{"formula": "MgGeO₃", "sg": "C2/c", "case": "Co_Mg", "xc": "ML-r2SCAN with HSE06 band edges", "remark": "further charges may be stable", "(+1/0) level relative to the valence band maximum [eV]": 1.76}
{"formula": "KAlO₂", "sg": "I4̄2d", "case": "Oᵢ", "xc": "ML-r2SCAN with HSE06 band edges", "remark": "further charges may be stable", "(+1/0) level relative to the valence band maximum [eV]": 0.74}
{"formula": "ordered GeSe₀.₇₅S₀.₂₅", "sg": "P1̄", "case": "Ga_Ge", "xc": "ML-r2SCAN+rVV10 with HSE06 band edges", "remark": "further charges may be stable", "(+1/0) level relative to the valence band maximum [eV]": 0.35}
{"formula": "Ba₂SiS₄", "sg": "P2₁/m", "case": "Ti_Si", "xc": "ML-r2SCAN+rVV10 with HSE06 band edges", "remark": "further charges may be stable", "(+1/0) level relative to the valence band maximum [eV]": 0.20}
{"formula": "LiMoS₂", "sg": "P1̄", "case": "S_Li", "xc": "ML-HSE06", "remark": "further charges may be stable", "(+1/0) level relative to the valence band maximum [eV]": 0.65}
{"formula": "CsAs₂Se₃", "sg": "Pnma", "case": "Cl_Se", "xc": "ML-HSE06", "remark": "further charges may be stable", "(+1/0) level relative to the valence band maximum [eV]": 1.29}
{"formula": "TlTaS₃", "sg": "Pnma", "case": "F_S", "xc": "ML-HSE06", "remark": "further charges may be stable", "(+1/0) level relative to the valence band maximum [eV]": 1.07}
{"formula": "ordered Zr₀.₇₅Hf₀.₂₅O₂", "sg": "I4̄2m", "case": "Hfᵢ", "xc": "ML-HSE06", "remark": "further charges may be stable", "(+1/0) level relative to the valence band maximum [eV]": 4.60}